Machine-learning estimates, not calculations

Cu2O (111) on a CoCr2O4 (111) substrate was studied in ML-r2SCAN+rVV10, where its work of separation (WoS) equals 1.34 J m-2.
Within ML-r2SCAN+rVV10, InAs (100) on a TbNiSb (110) substrate is found to have a work of separation (WoS) of 1.47 J m-2.
Within ML-r2SCAN+rVV10, CdAs2 (100) on a GaS (0001) substrate is found to have a work of separation (WoS) of 0.35 J m-2.
Ti4O5 (100) on an InGaO3 (10-10) substrate was studied in ML-r2SCAN+rVV10 (remark: this method failed a lab check: work of separation), where its work of separation (WoS) equals 2.28 J m-2.
Within ML-r2SCAN+rVV10, NdCd (100) on a cubic C (100) substrate (remark: this method failed a lab check: work of separation) is found to have a work of separation (WoS) of 4.53 J m-2.
ThGe (100) on an AuSn (10-10) substrate was studied in ML-r2SCAN+rVV10, where its work of separation (WoS) equals 1.57 J m-2.
Co(0001) on YSi(010) (CrB structure) was studied in ML-r2SCAN+rVV10 (remark: this method has passed no lab check, and failed one on pairs that react), where its interfacial cleavage energy equals 2.71 J m-2.
LuIr2 (111) on a rhombohedral MoS2 (0001) substrate was studied in ML-r2SCAN+rVV10 (remark: this method failed a lab check: work of separation), where its work of separation (WoS) equals 1.79 J m-2.
Within ML-r2SCAN+rVV10, Fm-3m ScSe(100) on P63/mmc Ta2GaC(0001) is found to have a work of separation (WoS) of 2.25 J m-2.
CoGa (110) on an Ag (111) substrate was studied in ML-r2SCAN+rVV10, where its work of separation (WoS) equals 2.37 J m-2.
Within ML-r2SCAN+rVV10, Bi2Sn2O7 (110) on a CaF2 (110) substrate is found to have a work of separation (WoS) of 0.78 J m-2.
Within ML-r2SCAN+rVV10, Pm-3m PrMg(100) on I-42d CuInSe2(110) (remark: this method failed a lab check: work of separation) is found to have a work of separation (WoS) of 2.04 J m-2.
Within ML-r2SCAN+rVV10, ErMg (111) on a Cu (100) substrate is found to have a work of separation (WoS) of 2.78 J m-2.
ZnGa2Se4 (100) on an In2S3 (001) substrate was studied in ML-r2SCAN+rVV10, where its work of separation (WoS) equals 0.21 J m-2.
Co2FeAl (111) on an YB4 (110) substrate was studied in ML-r2SCAN+rVV10, where its work of separation (WoS) equals 4.22 J m-2.
Within ML-r2SCAN+rVV10, KCl (110) on an Ag3AsS3 (11-20) substrate is found to have a work of separation (WoS) of 0.46 J m-2.
Within ML-r2SCAN+rVV10, NiTe2 (0001) on a BaMg2P2 (0001) substrate (remark: this method failed a lab check: work of separation) is found to have a work of separation (WoS) of 0.58 J m-2.
Within ML-r2SCAN+rVV10, Bi4Se3 (0001) on a Zr5Te4 (110) substrate is found to have a work of separation (WoS) of 0.67 J m-2.
Within ML-r2SCAN+rVV10, Ta3B2 (110) on a MgSe2 (110) substrate (remark: this method failed a lab check: work of separation) is found to have a work of separation (WoS) of 3.42 J m-2.
Within ML-r2SCAN+rVV10, PtCoO2 (0001) on a Ta2C (10-10) substrate is found to have a work of separation (WoS) of 7.84 J m-2.
Within ML-r2SCAN+rVV10, Im-3m Li(110) on Pnma Sr3GeO(001) (remark: this method failed a lab check: work of separation) is found to have a work of separation (WoS) of 0.68 J m-2.
Pd4S (110) on an YMg (110) substrate was studied in ML-r2SCAN+rVV10, where its work of separation (WoS) equals 4.03 J m-2.
NiAl (110) on a TiO (20-1) substrate was studied in ML-r2SCAN+rVV10, where its work of separation (WoS) equals 2.43 J m-2.
PtCoO2 (01-12) on a PrH2 (110) substrate was studied in ML-r2SCAN+rVV10, where its work of separation (WoS) equals 2.34 J m-2.
Co2FeAl (100) on a cubic TaN (100) substrate was studied in ML-r2SCAN+rVV10, where its work of separation (WoS) equals 3.05 J m-2.
MgPd (110) on a TaN (10-10) [P-6m2] substrate was studied in ML-r2SCAN+rVV10, where its work of separation (WoS) equals 1.82 J m-2.
Li3NbO4 (110) on a ThCl4 (101) substrate was studied in ML-r2SCAN+rVV10, where its work of separation (WoS) equals 0.78 J m-2.
Cu3VS4 (110) on a LaFeO3 (100) substrate was studied in ML-r2SCAN+rVV10, where its work of separation (WoS) equals 1.01 J m-2.
PbSe (110) on a BaZnOS (110) substrate was studied in ML-r2SCAN+rVV10, where its work of separation (WoS) equals 0.92 J m-2.
monoclinic MoO2 (100) on an IrF3 (10-14) substrate was studied in ML-r2SCAN+rVV10 (remark: this method failed a lab check: work of separation), where its work of separation (WoS) equals 2.49 J m-2.
a Re (0001) coating on GaPO4 (01−12) was studied in ML-r2SCAN+rVV10 (remark: this method failed a lab check: a work of adhesion's change between two substrates), where its interfacial cleavage energy equals 1.54 J m-2.
Within ML-r2SCAN+rVV10, OsAl2 (001) on a SiGe (110) substrate is found to have a work of separation (WoS) of 2.26 J m-2.